A fitted model's guesses for possibly hypothetical materials:

Within ML-r2SCAN + spin-orbit coupling, RbAs2S4 [P-1] is found to have a valence spin splitting of 0.00 meV.
C4H8GeO8 [P2_1/c] was studied in ML-r2SCAN + spin-orbit coupling, where its valence spin splitting equals 0.00 meV.
TiVO4(NO3) [Pcca] was studied in ML-r2SCAN + spin-orbit coupling, where its valence spin splitting equals 0.00 meV.
BaAgLaSe3 [P2_1/m] was studied in ML-r2SCAN + spin-orbit coupling, where its valence spin splitting equals 0.00 meV.
MgSO4 [I4_1/amd] was studied in ML-r2SCAN + spin-orbit coupling, where its valence spin splitting equals 0.00 meV.
Within ML-r2SCAN + spin-orbit coupling, CdSe [I4mm] is found to have a valence spin splitting of 0.02 meV.
Within ML-r2SCAN + spin-orbit coupling, LaInAl2S6 [C2/c] is found to have a valence spin splitting of 0.00 meV.
Within ML-r2SCAN + spin-orbit coupling, C13H8Ir2Cl2O5 [C2/c] is found to have a valence spin splitting of 0.00 meV.
Mn2Nb2Co3O12 [C2/m] was studied in ML-r2SCAN + spin-orbit coupling, where its valence spin splitting equals 0.00 meV.
ScAs3(PO4)6 [R3] was studied in ML-r2SCAN + spin-orbit coupling, where its valence spin splitting equals 0.02 meV.
Within ML-r2SCAN + spin-orbit coupling, BeS [Pmmn] is found to have a valence spin splitting of 0.00 meV.
Within ML-r2SCAN + spin-orbit coupling, SrLa2F8 [Cm] is found to have a valence spin splitting of 2.18 meV.
Within ML-r2SCAN + spin-orbit coupling, KSc(SeO3)2 [Pnma] is found to have a valence spin splitting of 0.00 meV.
LiMgF3 [P6_3/mmc] was studied in ML-r2SCAN + spin-orbit coupling, where its valence spin splitting equals 0.00 meV.
HgNa4AlO4 [P-1] was studied in ML-r2SCAN + spin-orbit coupling, where its valence spin splitting equals 0.00 meV.
Rb2BaMo2O8 [R-3m] was studied in ML-r2SCAN + spin-orbit coupling, where its valence spin splitting equals 0.00 meV.